{"compound": "non-crystalline Si30B31Ni39", "method": "ML-DFT-r2SCAN", "remark": "a learned potential made the glass; the modulus is about 15% above a fully relaxed glass's", "E [GPa]": 155}
{"compound": "non-crystalline 59.4In2O3-29.2Ga2O3-11.3ZnO (mol%)", "method": "ML-r²SCAN+rVV10", "remark": "a learned potential made the glass", "E [GPa]": 109}
{"compound": "non-crystalline 40.2Sc2O3-42.5TiO2-17.3Al2O3 (mol%)", "method": "ML-r²SCAN+rVV10", "remark": "a learned potential made the glass", "E [GPa]": 136}
{"compound": "amorphous Si51Hf49 oxide", "method": "ML-r²SCAN+rVV10", "remark": "a learned potential made the glass", "E [GPa]": 89}